TiNiP (Pnma) by ML-r²SCAN => energy of formation -1.11 eV/atom
Si$_{0.66}$Sr$_{0.2}$Y$_{0.14}$O$_{1.014}$N$_{0.477}$ glass by ML-HSE06 (remark: a learned potential made the glass) => estimated gap with tail states 4.40 eV
Ba$_3$Mo$_2$O$_7$ (Fmmm) by ML-r²SCAN+U and HSE06 => static permittivity 20.7
ordered CaZn$_2$As$_{0.5}$P$_{1.5}$ (R$\bar{3}$m), (10$\bar{1}$7) slab, from the bulk band edges by ML-HSE06 => ionization energy 4.09 eV
Sr3La2Mg3Zn16 (P3m1) by ML-r²SCAN => energy of formation -0.25 eV/atom
89WO$_3$-11TiO$_2$ glass (mol%) by ML-r²SCAN (remark: a learned potential made the glass) => static dielectric constant 12.8
amorphous Si63B24Al13 oxide by ML-r²SCAN with HSE06's shift (remark: a learned potential made the glass; this method failed a lab check) => estimated Tauc gap 7.56 eV
CrRh$_4$Pt (Pmmm) by ML-r²SCAN => plasma frequency 5.37 eV